Estimates, from a fitted model

# ML-estimated atomic volume [Å³]
Na2HfSiO5 = 12.84
Nd4Ti(SeO)4 = 20.2
La13Y3O24 = 17.35
LiBH2N4 = 10.12
Ba2Rb2O3 = 24.3
BaZr(VTe4)2 (C2/m) = 29.8
BaNiC2 = 18.96
orthorhombic Ag4WN2O2 (#33) = 15.13
NaErP4O12 = 12.84
NaSr8B3CN10 = 16.41
CsI0.97Br0.03 = 47.5
K1.7N2O5STl0.3 = 16.05
AlF4O6 = 12.47
thallium(I) selenite (Tl2SeO3) = 19.79
Na2Sr2Al2AsO4F9 = 12.50
ICFO = 21.7
Ba2V2FeNaO9 = 14.49
KTbGeO4 = 15.49
LaRe3H6O15 (P21/c) = 12.99
CuF6NaSc = 12.69
CsFeZnTe3 = 34.1
MgPt(BS3)2 = 18.14
GaH3NCl3 = 17.68
CeGaRh2 = 17.74